These calculated values have been blurred a little, so none is exact

{"compound": "BN", "system": "interstitial Mn in the +2 charge state, hexagonal, unpaired electrons: 5", "method": "approximate r2SCAN", "hopping barrier for long-range diffusion (within the (0 0 1) plane) [eV]": 0.89}
{"compound": "corundum (Al2O3)", "system": "Mg at an Al site beside C at an O site", "method": "approximate HSE06", "neutral complex dissociation energy [eV]": 2.97}
{"compound": "wurtzite AlN", "space_group": "P63mc", "system": "C on N's site next to Hf on Al's site", "method": "approximate HSE06", "E(0/-1) − E_VBM [eV]": 5.12}
{"compound": "monoclinic HfO2", "system": "Lu_Hf substitutional defect in the first coordination shell of Ba on the Hf sublattice", "method": "approximate HSE06", "binding energy (positive if they attract) (Ba_Hf(-2) + Lu_Hf(-1) → Ba_Hf–Lu_Hf(-3)) [eV]": -0.48}
{"compound": "HfZrO4", "space_group": "Pc", "system": "Ta on the Hf sublattice immediately neighbouring the C_O substitutional defect, an ordered alloy", "method": "approximate HSE06", "remark": "some electrons of C_O–Ta_Hf(-5) may be the host's own; some electrons of Ta_Hf(-3) may be the host's own", "binding energy (positive if they attract) (C_O(-2) + Ta_Hf(-3) → C_O–Ta_Hf(-5)) [eV]": -0.02}
{"compound": "β-Ga2O3", "system": "vacant Ga site as a nearest neighbour of the N_O substitutional defect", "method": "approximate HSE06", "remark": "N_O–v_Ga can rearrange into a lower defect; v_Ga(+1) can rearrange into a lower defect; the host may rearrange around v_Ga(+1); v_Ga can rearrange into a lower defect", "fixed-charge binding energy (q = +3) [eV]": 6.32}
{"compound": "ZrO2", "space_group": "P21/c", "system": "Cl_O-V_O pair, q = +1, monoclinic", "method": "approximate r2SCAN", "remark": "At the highest saddle the closed shell isn't the lowest electronic state", "migration barrier (within the (1 0 0) plane) [eV]": 2.65}
{"compound": "wurtzite GaN", "space_group": "P63mc", "system": "first-neighbour pair formed by substitutional P on the N site and an extra N atom between lattice sites", "method": "approximate HSE06", "binding energy (positive if they attract) (P_N(0) + N_i(-1) → P_N–N_i(-1)) [eV]": 0.37}